# Neural-network predictions for real and hypothetical materials (not calculations)

orthorhombic Ba<sub>9</sub>CdNi<sub>2</sub>Se<sub>8</sub> (space group Fmmm), H in an interstitial position | an ML model of the study of a defect (r²SCAN+rVV10, against HSE06's band edges) (remark: further charges may be stable) | defect formation energy E<sub>f</sub> (E<sub>F</sub> at midgap, most favorable chemical potentials): 0.69 eV
ZrPt<sub>3</sub> in contact with AlGaAs<sub>2</sub>(001) | ML-r²SCAN with HSE06 band edges (remark: this method failed a lab check) | Schottky barrier Φ<sub>n</sub>: 0.90 eV
Ge<sub>0.1875</sub>Si<sub>0.8125</sub>/Ge heterostructure, pseudomorphic on Si<sub>0.75</sub>Ge<sub>0.25</sub>(001) | ML-HSE06 + spin-orbit coupling (remark: this method failed a lab check) | ΔE<sub>v</sub> (Si<sub>0.8125</sub>Ge<sub>0.1875</sub> relative to Ge): -0.84 eV
monoclinic C<sub>9</sub>H<sub>7</sub>NO<sub>4</sub>Zn (space group C2/c), F atom occupying an O lattice site | ML-r²SCAN+rVV10 with HSE06 band edges (remark: further charges may be stable) | transition level ε(0/+) measured from the VBM: 3.09 eV
monoclinic KCuVF<sub>7</sub> (space group C2/c) | ML-r²SCAN+U | estimated band-gap energy: 1.31 eV
In<sub>0.1875</sub>Al<sub>0.8125</sub>As<sub>0.1875</sub>Sb<sub>0.8125</sub>/GaSb heterostructure, pseudomorphic on GaSb(001) | ML-HSE06 + spin-orbit coupling (remark: this method failed a lab check) | ΔE<sub>v</sub> (In<sub>0.1875</sub>Al<sub>0.8125</sub>As<sub>0.1875</sub>Sb<sub>0.8125</sub> relative to GaSb): -0.44 eV
ML phosphorene supported on Re(0001) | ML-r²SCAN+rVV10 with HSE06 band edges (remark: this method failed a lab check) | Schottky barrier Φ<sub>n</sub>: 0.54 eV
cubic Tm<sub>5</sub>Zr<sub>3</sub>Pt<sub>10</sub>(110) surface (space group Fm-3m) | ML-r²SCAN | E<sub>vac</sub> − E<sub>F</sub>: 3.72 eV
trigonal ZnCo<sub>2</sub>F<sub>6</sub> (space group P-31m) | ML-r²SCAN+U and HSE06 | ε<sub>s</sub>: 6.8
YInO3/Ba0.5Pb0.5SnO3 on PbHfO3(001) | an ML model of a dielectric-dependent hybrid + spin-orbit coupling (remark: this method failed a lab check) | ΔE<sub>v</sub> (YInO<sub>3</sub> relative to Ba<sub>0.5</sub>Pb<sub>0.5</sub>SnO<sub>3</sub>): 0.16 eV
LaYO3/NaTaO3 on BaTiO3(001) | an ML model of a dielectric-dependent hybrid + spin-orbit coupling (remark: this method failed a lab check) | ΔE<sub>v</sub> (LaYO<sub>3</sub> relative to NaTaO<sub>3</sub>): 0.01 eV
Cd3SiAs6 (space group Pnn2), neutral As vacancy, As-rich | ML-r²SCAN+rVV10 | E<sub>f</sub>: 1.87 eV
triclinic Ca<sub>2</sub>Nb<sub>2</sub>O<sub>7</sub> (calcium pyroniobate) (space group P-1), (011) facet | ML-r²SCAN+rVV10 | surface energy γ: 0.87 J/m^2
cubic Cu<sub>15</sub>Te<sub>3</sub>S<sub>2</sub> (space group Pm-3m) | ML-r²SCAN | plasma frequency: 3.23 eV
Mg<sub>0.8125</sub>Cd<sub>0.1875</sub>S/GaSb heterostructure, pseudomorphic on InP(001) | ML-HSE06 + spin-orbit coupling (remark: this method failed a lab check) | ΔE<sub>v</sub> (Cd<sub>0.1875</sub>Mg<sub>0.8125</sub>S relative to GaSb): -2.49 eV
amorphous Ta<sub>0.6</sub>Ge<sub>0.4</sub>O<sub>2.3</sub>/4H-SiC stack | ML-r²SCAN with hybrid band edges (remark: a learned potential made the glass; this method failed a lab check) | ΔE<sub>c</sub> (barrier for electrons): 0.67 eV